Rough figures, taken from calculations and perturbed at random

β-gallium sesquioxide, O_i-Ge_Ga associate; approximate hybrid DFT (HSE06); E_bind (Ge_Ga⁺¹ + O_i⁻² ⇌ (Ge_Ga-O_i)⁻¹, positive if bound) 1.39 eV
monoclinic hafnium(IV) oxide (P2_1/c, #14), Li_i-V_Hf associate; approximate hybrid DFT (HSE06) (remark: the host may rearrange around v_Hf–Li_i(0); the host may rearrange around v_Hf(0)); E_bind (neutral defects, positive if bound) 5.89 eV
monoclinic zirconium(IV) oxide (P2_1/c, #14), Y_Zr-Cl_O associate; approximate hybrid DFT (HSE06) (remark: the host may rearrange around Cl_O(+3); the host may rearrange around Y_Zr(+1)); E_bind (Cl_O⁺³ + Y_Zr⁺¹ ⇌ (Cl_O-Y_Zr)⁺⁴, positive if bound) 0.92 eV
aluminium nitride, aluminum-vacancy-assisted migration of aluminum-site iron, triply negative, unpaired electrons: 5; approximate DFT (r2SCAN); E_mig within the (0 0 1) plane 2.44 eV
4H-carborundum (P6_3mc, #186), P_Si-C_Si associate; approximate hybrid DFT (HSE06); E_bind (neutral defects, positive if bound) 0.23 eV
gallium mononitride, P_N-Mn_Ga associate; approximate hybrid DFT (HSE06); (0/-1) thermodynamic transition level above the valence band edge 2.65 eV
Al2O3 (R-3c), Na migration by the interstitial mechanism, corundum, charge +1; approximate DFT (r2SCAN); E_mig within the (0 0 1) plane 2.3 eV
α-quartz germanium(IV) oxide, V_O-Al_Ge associate; approximate hybrid DFT (HSE06); (+1/0) thermodynamic transition level above the valence band edge 4.19 eV